Calculated results with some random noise added

wurtzite beryllium oxide (#186), Li_{Be}–Hᵢ pair by approximate HSE06 -> transition level below conduction band (+1/0) 9.21 eV
4H-silicon carbide (#186), point defect Hᵢ by approximate HSE06 -> transition level below conduction band (+1/-1) 1.76 eV
ordered Hf₀.₅Zr₀.₅O₂ (#7), Y_{Hf}–Y_{Zr} pair, an ordered alloy by approximate HSE06 (remark: the host may rearrange around Y_Hf–Y_Zr(+1)) -> transition level below conduction band (+1/0) 5.15 eV
hafnium silicate (HfSiO₄) (#141), La_{Hf}–Ti_{Hf} pair by approximate HSE06 -> transition level below conduction band (+2/+1) 7.23 eV